Estimated by a model fitted to DFT

We ran ML-HSE06 on an Ag atom occupying a Ge site next to a Li interstitial in germanium and found that its energy gain upon Ag_Ge(-2) + Li_i(+1) → Ag_Ge–Li_i(-1) is 0.81 eV.
We ran ML-estimated HSE06 on Lu on C's site next to Sc on Si's site in 4H-SiC and found that its reaction energy gain for Lu_C(0) + Sc_Si(-1) → Lu_C–Sc_Si(-1) is 0.73 eV.
When Y on the Hf sublattice directly beside O at an interstitial site in monoclinic HfO2 in P21/c is calculated with ML-HSE06, the complex binding energy with E_F at mid-gap is -0.07 eV.
We ran surrogate HSE06 on a complex of Sc at a Ga site and Si on the Ga site in ZB GaAs and found that its energy gain upon Sc_Ga(0) + Si_Ga(+1) → Sc_Ga–Si_Ga(+1) is 0.03 eV.